ordered Sr0.5Ca0.5SbNO2 (#148); ML-r2SCAN meta-GGA; K_0 87 GPa